Estimates, from a fitted model

Each compound, then its ML-estimated bandgap [eV]
Ca2Sn0.9Ge0.1O4 is 5.0
Rb2AgBiI2Br4 [Fm-3m, no. 225] is 2.1
RbCd4Al5S12 is 3.3
Zn0.46Mn0.54Ga2Se4 is 2.4
NbVO5 is 2.4
Ge0.99O0.01Cl2 is 4.0
La4(GeS4)3 is 2.8
La0.38Ti1.62O2.28N0.66 [Imma, no. 74] is 0.67